Machine-learning estimates, not calculations

α-Al2O3, first-neighbour pair formed by Zn occupying one Al site and Ta substituting for Al by estimated HSE06 => Fermi-level-dependent binding energy at the valence band's top -0.33 eV
monoclinic Ga2O3, Se on O's site next to Zr on Ga's site by surrogate HSE06 => association energy for Se_O(+2) + Zr_Ga(+1) → Se_O–Zr_Ga(+3) -0.96 eV
BN, interstitial Re atom carrying total charge 0, hexagonal by ML-predicted r2SCAN => migration barrier 0.56 eV
rutile GeO2, Si on the Ge sublattice next to the C_i defect by ML-estimated HSE06 => binding energy of the pair in charge state +4 0.43 eV
zinc-blende InP (F-43m), P_In substitution beside a Ge atom occupying an In site by ML-estimated HSE06 => binding energy (attraction positive) for Ge_In(+1) + P_In(+2) → Ge_In–P_In(+3) -0.54 eV
hafnon, HfSiO4, Sn_Si-W_Hf pair by ML-HSE06 => charge-neutral pair binding energy 0.25 eV
zinc-blende SiGe (F-43m), Ag_Ge-V_Ge complex, an ordered alloy by estimated HSE06 => Fermi-level-dependent binding energy at the conduction band's bottom 0.72 eV
diamond (C), first-neighbour pair formed by Nb substituting for C and F occupying one C site by ML-estimated HSE06 (remark: shallow levels aren't counted) => -1/-2 level relative to the VBM 4.41 eV
α-quartz SiO2, Sc on the Si sublattice and Ge at a site normally held by Si side by side by ML-predicted HSE06 => binding energy at E_F = the conduction band's bottom -0.61 eV
diamond cubic Si, interstitial H next to an extra, interstitial Li atom by ML-estimated HSE06 => binding energy for H_i(-1) + Li_i(+1) → H_i–Li_i(0) 1.09 eV
CuAu-I ordered InGaAs2 (P-4m2), F at an interstitial site paired with Zn on the In sublattice at nearest-neighbour distance, an ordered alloy by ML-estimated HSE06 => binding energy with the Fermi level at the conduction band's bottom -0.36 eV
wurtzite GaN, single K interstitial in the first coordination shell of the S-on-N substitution by estimated HSE06 => neutral complex dissociation energy -0.45 eV
bulk 2H-WS2, substitutional La on the W site and a vacancy left by a missing S atom on neighbouring sites by ML-HSE06 (remark: shallow levels aren't counted) => transition level above valence band (0/-1) 0.66 eV
zinc-blende GaAs (F-43m), Hf on Ga's site next to La on Ga's site by surrogate HSE06 => binding energy of the pair in charge state +1 0.05 eV
beta-Si3N4 (P63/m), La at a Si site next to a Zr_Si substitution by estimated HSE06 (remark: shallow levels aren't counted) => ε(+1/0) referenced to the valence band edge 0.66 eV
m-ZrO2, In_Zr substitutional defect next to the P_Zr substitutional defect by surrogate HSE06 => charge-neutral pair binding energy 4.24 eV
wurtzite AlN (P63mc), Fe on Al's site next to K on Al's site by ML-predicted HSE06 (remark: shallow levels aren't counted) => transition level above valence band (+2/+1) 0.15 eV
4H-SiC, first-neighbour pair formed by Te substituting for C and one Mg atom in place of a host Si atom by estimated HSE06 => binding energy for Mg_Si(0) + Te_C(+2) → Mg_Si–Te_C(+2) 1.62 eV
α-SnO (P4/nmm), F substituting for O paired with Hf at a Sn site by ML-predicted HSE06 => binding energy (positive if they attract) (Fermi level at mid-gap) 0 eV
diamond-cubic Ge (Fd-3m), nearest-neighbour pair of an extra Co atom between lattice sites and the C_Ge substitutional defect by surrogate HSE06 => reaction energy gain for C_Ge(0) + Co_i(+1) → C_Ge–Co_i(+1) -0.01 eV
cubic Y2O3 (Ia-3), Ca at an Y site beside an As atom occupying an O site by ML-estimated HSE06 (remark: shallow levels aren't counted) => +5/+4 level, VBM-referenced 0.04 eV
wurtzite ZnO (P63mc), Ag on Zn's site next to interstitial vanadium (V, which isn't a vacancy) by ML-predicted HSE06 hybrid DFT => E_bind (> 0 is attractive) for neutral pair from neutral constituents 2.55 eV
polar orthorhombic HfO2, nearest-neighbor pair of a Na_i interstitial and an Y_Hf substitution by estimated HSE06 => E_B (neutral) 5.37 eV
bixbyite Sc2O3, +3 state of Co on interstitial sites by ML-r2SCAN => kinetic barrier to long-range diffusion 2.08 eV